# Output of a DFT surrogate for real and hypothetical materials (not first-principles results)

| Crystal | Symmetry | System | Functional | Remark | Result |
|---|---|---|---|---|---|
| La4PtGa12 intermetallic | Im-3m, #229 | - | ML-DFT (r2SCAN) | - | plasma frequency 3.4 eV |
| V5Ga5Te8S12 | Pbca | Nb on Ga's site | ML-hybrid DFT (HSE06) | further charges may be stable | transition level above valence band (+1/0) 0.7 eV |
| Pt2Cu3 intermetallic | I4/mmm, #139 | - | ML-DFT (r2SCAN) | - | bulk modulus 205 GPa |
| magnesium arsenide (MgAs) | P63/mmc, #194 | - | ML-DFT (r2SCAN) | - | predicted band gap 0.0 eV |
| Ba5Si2N6 | C2/c, #15 | temp. 300 K | ML-DFT (r2SCAN) | - | isotopically pure lattice thermal conductivity 1.3 W/(m K) |
| magnesium zirconium tungsten oxide (MgZrWO6) | P-31c, #163 | vacancy-mediated oxygen self-diffusion, ion charge: -2, path: the easiest | ML-HSE06 on a learned potential's paths | - | migration barrier 1.2 eV |
| NaCl(110) with a B13C2(01-12) overlayer | - | - | ML-r2SCAN+rVV10 | this method failed a lab check | work of separation 0.9 J/m² |
| GaN–Nd2Ti2O7 interface | - | - | ML-r2SCAN with hybrid band edges | a learned potential made the glass; this method failed a lab check; 4f levels left out | electron barrier 1.2 eV |
| amorphous TaSiHfOx (Ta:Si:Hf = 70:24:6) | - | - | ML-DFT (r2SCAN) | a learned potential made the glass | static dielectric constant 13 |
| potassium thallium vanadium selenide (KTl2VSe4) | I-42m, #121 | - | ML-hybrid DFT (HSE06) | - | predicted band gap 2.0 eV |
| C14 Laves phase Re2Sc | - | (10-11) surface plane | ML-DFT (r2SCAN) | - | surface energy 2.8 J/m2 |
| TaSbO4 | I41md | - | ML-DFT (r2SCAN) | without LO-TO splitting | highest zone-center phonon 855 cm-1 |
| ordered TaAl0.75Ga0.25O4 | Pnc2, #30 | temp. 300 K | ML-r2SCAN+rVV10 | - | isotopically pure lattice thermal conductivity 8 W/(m K) |
| Sr3SbGa | P21/m, #11 | - | ML-hybrid DFT (HSE06) | - | predicted band gap 0.0 eV |
| NdAlO3(01-12) with a ZrW2(100) overlayer | - | - | ML-r2SCAN+rVV10 | this method failed a lab check | work of separation 2.6 J/m² |
| P10H8CdClN3S | P-1, #2 | - | ML-r2SCAN+rVV10 | - | electron effective mass 2.6 m_e |
| HfTa3 intermetallic | Fm-3m, #225 | (110) surface plane | ML-RPBE | - | adsorption energy of H by RPBE -0.9 eV |
| Zn2Y16Ba3Ge3Te8 | I4/mmm, #139 | (312) surface plane | ML-r2SCAN+rVV10 | - | work function 3.0 eV |
| Ba0.5Pb0.5HfO3/YIn0.5Lu0.5O3 on Ba0.5Ca0.5Zr0.75Ti0.25O3(001) | - | - | an ML model of a dielectric-dependent hybrid + SOC | this method failed a lab check | electron barrier from the first layer into the second 1.7 eV |
| amorphous In25W47As28 | - | - | ML-DFT (r2SCAN) | a learned potential made the glass | static dielectric constant 21 |
| magnesium tungsten oxide (Mg2W3O8) | P213, #198 | - | ML-DFT (r2SCAN) | - | mean lattice thermal conductivity with one isotope of each element at 300 K by the Boltzmann equation in r2SCAN 9 W/(m K) |
| VNi2 on ZnO(0001) | - | - | ML-r2SCAN with HSE06 band edges | this method failed a lab check | electron barrier -0.7 eV |
| Ta4Ir10O | Immm | - | ML-DFT (r2SCAN) | - | plasma frequency 3.9 eV |
| PtAs2 | P21/c | Ge on As's site | ML-DD-RSH-CAM | further charges may be stable | transition level above valence band (0/-1) 0.0 eV |
| La(111) on Mo2N(001) (anti-anatase structure) | - | - | ML-r2SCAN+rVV10 | this method failed a lab check | work of separation 2.9 J/m² |
| Ti3O2N | P-3m1, #164 | (01-12) surface plane | ML-DFT (r2SCAN) | - | surface energy 1.2 J/m2 |
| La6NaBi4 intermetallic | P-6m2, #187 | - | ML-r2SCAN+rVV10 | - | plasma frequency 1.7 eV |
| CaYIr4 intermetallic | F-43m, #216 | (100) surface plane | ML-DFT-PBEsol | - | surface energy 2.1 J/m2 |
| terbium scandium indium carbide (TbSc2InC) | P4/mmm, #123 | - | ML-DFT (r2SCAN) | - | formation energy -0.7 eV/atom |
| V2Rh9Pt intermetallic | P4/mmm, #123 | - | ML-DFT (r2SCAN) | - | shear modulus 152 GPa |
| amorphous La64Co30Zr6 oxide | - | - | ML-r2SCAN+rVV10 | a learned potential made the glass | density 6.1 g/cm³ |
| Zr3As2Te2 | R-3m, #166 | - | ML-DFT (r2SCAN) | - | shear modulus 23 GPa |